Estimates from a network trained on simulations for real and hypothetical materials (not simulated directly).

At the ML-r2SCAN with HSE06 band edges level, MgRh on AlN(10-10) (remark: this method failed a lab check) shows an electron barrier of 2.99 eV. According to ML-r2SCAN with HSE06 band edges, Ta2B on AlGaN2(000-1) (remark: this method failed a lab check) has an electron barrier of 1.20 eV. According to ML-r2SCAN with HSE06 band edges, Pt2Te3 on ZnTe(001) (remark: this method failed a lab check) has an electron barrier of 1.73 eV. According to ML-r2SCAN with HSE06 band edges, RhSn on ZnO(10-10) (remark: this method failed a lab check) has an electron barrier of 0.05 eV. At the ML-r2SCAN with HSE06 band edges level, TiSb2 on Cd2SeTe(110) (remark: this method failed a lab check) shows an electron barrier of -0.06 eV. According to ML-r2SCAN with HSE06 band edges, Ti2In5 on Ge(100) (remark: this method failed a lab check) has an electron barrier of 0.53 eV. According to ML-r2SCAN with HSE06 band edges, Fe on 4H-SiC(0001) (remark: this method failed a lab check) has an electron barrier of 1.37 eV. According to ML-r2SCAN with HSE06 band edges, Ni2Ga3 on ZnO(0001) (remark: this method failed a lab check) has an electron barrier of 0.02 eV. According to ML-r2SCAN with HSE06 band edges, CoIn2 on 3C-SiC(110) (remark: this method failed a lab check) has an electron barrier of 0.64 eV. At the ML-r2SCAN with HSE06 band edges level, ScPt on GaAs(001) (remark: this method failed a lab check) shows an electron barrier of 0.39 eV. At the ML-r2SCAN with HSE06 band edges level, NbCrN on AlN(000-1) (remark: this method failed a lab check) shows an electron barrier of 2.45 eV. According to ML-r2SCAN with HSE06 band edges, Sc3In on ZnTe(001) (remark: this method failed a lab check) has an electron barrier of 0.87 eV.